Machine-learning estimates, not calculations

At the estimated r2SCAN+rVV10 level, I4/mcm W2B(001) on P63/mmc PtSn(10-10) shows a work of separation (WoS) of 3.18 J m-2.
According to estimated r2SCAN+rVV10, Pm-3m HoTl(100) on P-3m1 HfSe2(0001) (remark: this method failed a lab check: work of separation) has a work of separation (WoS) of 1.69 J m-2.
At the estimated r2SCAN+rVV10 level, C54 RuAl₂(001) on top of orthorhombic PbBr₂(001) shows a work of separation (WoS) of 0.88 J m-2.
According to estimated r2SCAN+rVV10, orthorhombic FeP₂(010) on top of monoclinic Ca₃V₂O₈(100) has a work of separation (WoS) of 0.64 J m-2.
According to estimated r2SCAN+rVV10, trigonal HfS₂(0001) on top of orthorhombic InI(001) has a work of separation (WoS) of 0.27 J m-2.
At the estimated r2SCAN+rVV10 level, cubic RuAl(110) on top of trigonal ZrSe₂(0001) (remark: this method failed a lab check: work of separation) shows a work of separation (WoS) of 1.12 J m-2.
At the estimated r2SCAN+rVV10 level, tetragonal FePt(100) on top of tetragonal MnIr(110) shows a work of separation (WoS) of 4.56 J m-2.
According to estimated r2SCAN+rVV10, orthorhombic Zr₂Se(010) on top of A15 W(111) has a work of separation (WoS) of 4.25 J m-2.
At the estimated r2SCAN+rVV10 level, the GeO₂(110) (rutile type)/RuAl(110) interface (remark: this method failed a lab check: a work of adhesion's change between two substrates) shows an interfacial cleavage energy of 1.65 J m-2.
According to estimated r2SCAN+rVV10, cubic CuCl(111)A on top of α-CaF₂(111) has a work of separation (WoS) of 0.31 J m-2.
At the estimated r2SCAN+rVV10 level, CsCl-type ErMg(110) on top of MgCu2-type YPt₂(110) shows a work of separation (WoS) of 3.42 J m-2.
At the estimated r2SCAN+rVV10 level, orthorhombic Pd₃Te₂(010) on top of orthorhombic PdGe(011) shows a work of separation (WoS) of 1.92 J m-2.
According to estimated r2SCAN+rVV10, I41/amd Sn(100) on Pm-3m YPd3(111) has a work of separation (WoS) of 2.33 J m-2.
According to estimated r2SCAN+rVV10, Fm-3m Pd(100) on Immm Sr2PdO3(001) (remark: this method failed a lab check: work of separation) has a work of separation (WoS) of 1.09 J m-2.
According to estimated r2SCAN+rVV10, tetragonal Fe₂B(001) on top of triclinic Ca₂V₂O₇(101) (remark: this method failed a lab check: work of separation) has a work of separation (WoS) of 1 J m-2.
At the estimated r2SCAN+rVV10 level, anti-ThCr2Si2-type La₂BiO₂(101) on top of hexagonal CaAgAs(10-10) (remark: this method failed a lab check: work of separation) shows a work of separation (WoS) of 1.26 J m-2.
According to estimated r2SCAN+rVV10, Pm-3m TbMg(100) on Pn-3m Ag2O(100) (remark: this method failed a lab check: work of separation) has a work of separation (WoS) of 4.74 J m-2.
At the estimated r2SCAN+rVV10 level, rhombohedral Bi(0001) on top of tetragonal TiGa₃(101) shows a work of separation (WoS) of 1.04 J m-2.
At the estimated r2SCAN+rVV10 level, tetragonal AgAlS₂(110) on top of chalcopyrite CaGeN₂(110) shows a work of separation (WoS) of 1.05 J m-2.
At the estimated r2SCAN+rVV10 level, orthorhombic Ag₂O₃(010) on top of tetragonal CaMoO₄(001) shows a work of separation (WoS) of 1.07 J m-2.
According to estimated r2SCAN+rVV10, Fd-3m SrPd2(100) on Fm-3m PbS(100) (remark: this method failed a lab check: work of separation) has a work of separation (WoS) of 1.34 J m-2.
At the estimated r2SCAN+rVV10 level, orthorhombic Ti₃B₄(001) on top of cubic MgPd(100) shows a work of separation (WoS) of 4.57 J m-2.
According to estimated r2SCAN+rVV10, R-3c FeBO3(10-11) on Fdd2 Ag2O3(010) has a work of separation (WoS) of 1.01 J m-2.
According to estimated r2SCAN+rVV10, orthorhombic RuB₂(001) on top of TiO₂(101) [P4₂/mnm] (remark: this method failed a lab check: work of separation) has a work of separation (WoS) of 2.15 J m-2.